{"formula": "LaB6(111) (Pm-3m) grown on Pd(100) (Fm-3m), coincidence cell 3", "xc": "ML-r2SCAN+rVV10", "shortest interfacial contact distance [angstrom]": 2.1}
{"formula": "HoS(100) (Fm-3m) grown on LaAlO3(110) (Pm-3m)", "xc": "ML-r2SCAN+rVV10", "shortest interfacial contact distance [angstrom]": 2.2}
{"formula": "BN(110) (F-43m) grown on Sm2O2Te(103) (I4/mmm)", "xc": "ML-r2SCAN+rVV10", "shortest interfacial contact distance [angstrom]": 1.5}
{"formula": "CaB2O4(101) (Pbcn) grown on Cu3Au(111) (Pm-3m)", "xc": "ML-r2SCAN+rVV10", "shortest interfacial contact distance [angstrom]": 2.0}
{"formula": "InP(110) (F-43m) grown on La2SiO5(100) (P21/c)", "xc": "ML-r2SCAN+rVV10", "shortest interfacial contact distance [angstrom]": 2.2}
{"formula": "Ni(100) (Fm-3m) grown on Zn(0001) (P63/mmc)", "xc": "ML-r2SCAN+rVV10", "shortest interfacial contact distance [angstrom]": 2.4}
{"formula": "NaF(100) (Fm-3m) grown on MgCN2(01-12) (R-3m)", "xc": "ML-r2SCAN+rVV10", "shortest interfacial contact distance [angstrom]": 2.1}
{"formula": "Nb5B6(010) (Cmmm) grown on Sb(0001) (R-3m)", "xc": "ML-r2SCAN+rVV10", "shortest interfacial contact distance [angstrom]": 2.6}